According to ML-r2SCAN, Au4Ga3Sn3 in P3m1 has a rms Fermi velocity of 9.2 ×10⁵ m/s.
According to ML-r2SCAN, ErFeCo2 in R-3m has a rms Fermi velocity of 2.80 ×10⁵ m/s.
According to ML-r2SCAN, Nb5PdZn4 in No. 12 has a rms Fermi velocity of 3.94 ×10⁵ m/s.
At the ML-r2SCAN level, Ca3Cu2Ga4 in No. 12 shows a rms Fermi velocity of 5.20 ×10⁵ m/s.
At the ML-r2SCAN level, Nb2O12P3 in No. 165 shows a rms Fermi velocity of 1.06 ×10⁵ m/s.
At the ML-r2SCAN level, Mg11PZr in No. 12 shows a rms Fermi velocity of 5.11 ×10⁵ m/s.
According to ML-r2SCAN, Ge3Rh6SnZn2 in No. 11 has a rms Fermi velocity of 5.10 ×10⁵ m/s.
At the ML-r2SCAN level, BiIn4Sn3 in No. 12 shows a rms Fermi velocity of 10.8 ×10⁵ m/s.
According to ML-r2SCAN, Ag2BaCaSr2 in No. 217 has a rms Fermi velocity of 3.22 ×10⁵ m/s.
At the ML-r2SCAN level, OsPtRe6 in No. 187 shows a rms Fermi velocity of 5.05 ×10⁵ m/s.
At the ML-r2SCAN level, Al5Si in No. 8 shows a rms Fermi velocity of 12.9 ×10⁵ m/s.
At the ML-r2SCAN level, LaSc3Zn4Ni4C2 in P-62m shows a rms Fermi velocity of 2.87 ×10⁵ m/s.